Approximate values from a learned model for materials that may not exist

| Crystal | Space group | System | Functional | Remark | Transition level above valence band (+1/0) [eV] |
|---|---|---|---|---|---|
| Cd₆SiSnGe₄As₁₂ | Pna2₁ | Se replacing As (Se(As)) | ML-HSE06 | further charges may be stable | 0.68 |
| magnesium silicon diphosphide | P2₁/c | O replacing P (O(P)) | ML-HSE06 | further charges may be stable | 1.14 |
| K3Ge(OH)S3·H2O | P-1 | As on Ge's site | ML-HSE06 | further charges may be stable | 2.25 |
| silver tantalate | R3̄ | H interstitial (Hᵢ) | ML-DD-RSH-CAM | further charges may be stable | 3.97 |
| Ac₂Dy₂MgS₇ | R3 | S self-interstitial (Sᵢ) | ML-r2SCAN+rVV10 with HSE06 band edges | further charges may be stable; 4f levels left out | 0.53 |
| K2LiInAs2 | Cmce | Fe on In's site | ML-HSE06 | further charges may be stable | 0.01 |
| BaGeTeO₆ | P6̄c2 | Cl replacing O (Cl(O)) | ML-r2SCAN with HSE06 band edges | further charges may be stable | 3.78 |
| LiMgMoN₃ | Cc | N-site vacancy (V(N)) | ML-r2SCAN with HSE06 band edges | further charges may be stable | 2.50 |
| SrAlO(AsO₄) | C2/c | Sr-on-As antisite (Sr(As)) | ML-HSE06 | further charges may be stable | 1.12 |
| orthorhombic diruthenium trisilicide | - | Sb replacing Si (Sb(Si)) | ML-r2SCAN with HSE06 band edges | further charges may be stable | 1.08 |
| Mg₂Ti₃O₈ | P6₃mc | Br replacing O (Br(O)) | ML-HSE06 | further charges may be stable | 3.76 |
| Zn3Te2S | Cc | interstitial H | ML-DD-RSH-CAM | further charges may be stable | 1.52 |